This document contains no calculations or measurements, only machine-learned estimates of what each named method would give. Some random noise has been added.

The interfacial work of separation for In(101) deposited over Al impurities at 1.0e15 cm⁻² on Co2Si-type Ni₂Si(210) (remark: not checked against measurements), according to ML-r²SCAN, is 1.10 J/m^2.
The binding energy (positive if they attract) (between neutral defects) that ML-HSE06 assigns to Se on Si's site next to interstitial Cl in diamond cubic Si (Fd-3m) is 1.89 eV.
If you need the interface segregation energy for Mg on a host lattice site placed at the IrGa (relaxed from COD 1523837)-on-Si(110) interface (remark: an idealized interface), ML-r²SCAN gives -4.1 eV.
In ML-HSE06, the binding energy (positive if they attract) (between neutral defects) associated with the Al_i-Pd_i complex in zinc blende SiGe (ordered alloy structure) is about 1.44 eV.
At the ML-HSE06 level, the association energy for neutral pair from neutral constituents (energy released on pairing) for Cl on As's site next to Sr on Ga's site in zinc-blende GaAs (F-43m) is about 2.7 eV.
Density functional theory with ML-HSE06 puts the binding energy for neutral defects (> 0 is attractive) for the Zn–Al complex (Zn_Si–Alᵢ) in silicon (Si) at 2.29 eV.
Our ML-r²SCAN estimate of the relaxed film-substrate work of separation for Ba(110)/tungsten carbide-type MoC(101̄0) with 1/2 ML of Zr between film and substrate (remark: not checked against measurements) is about 1.76 J/m^2.
System: the complex formed by Se replacing Sb and an interstitial Ni atom in zinc-blende GaSb; functional: ML-HSE06; E_bind (isolated defects minus complex) for neutral pair from neutral constituents: 0.50 eV.
If ML-HSE06 is used for Re on Ge's site next to interstitial Ta in zinc-blende SiGe (F-43m, an ordered alloy), the resulting complex binding energy for neutral defects (positive means attraction) is 2.02 eV.
System: an extra Zr atom between lattice sites at the interface of Hf₂Cu on Si(100) (remark: an idealized interface); functional: ML-r²SCAN; segregation energy per atom (most stable interface position minus a position inside the semiconductor): -3.7 eV.
If you need the Eb (neutral defects, > 0 is attractive) for the complex formed by a silicon vacancy and the sulfur interstitial (V_Si–Sᵢ) in Si₂N₂O (disilicon dinitride oxide) (#36), ML-HSE06 gives 8.24 eV.
Using ML-r²SCAN, we find that the energy of segregation (dopant at the optimal interface site minus dopant in the semiconductor) for an interstitial N atom in the interfacial region of Ir₂Si (Co2Si type)/SiGe(100) (remark: an idealized interface) is -1.9 eV.
Turning to Ta replacing Si adjacent to a Na interstitial defect in zinc-blende SiGe (F-43m, No. 216, alloy with ordered site occupancy), the ML-HSE06 pair binding energy (energy released on pairing) for neutral defects amounts to 0.66 eV.
For a system consisting of the P-C pair (P_O–C_i) in α-quartz GeO2 (P3121, trigonal), the ML-HSE06 association energy (neutral defects, positive = bound) is 2.32 eV.
For reference, the ML-HSE06 binding energy (positive if they attract) (between neutral defects) for Sc incorporated on the Si sublattice paired with an interstitial W atom in zinc-blende Si0.5Ge0.5 (an ordered alloy) is about 2.2 eV.
Note on the S_i defect attached to a complex of one vacancy and four Mg on adjoining lattice sites in Si-I: incremental binding energy (separate cluster and interstitial minus the combined complex, all neutral) with ML-HSE06 is 5.1 eV.
Within ML-HSE06, the binding energy of the complex for neutral pair from neutral constituents (positive if bound) for a nearest-neighbor S_O–Ta_i pair in rutile stannic oxide (P4_2/mnm) comes to 0.49 eV.
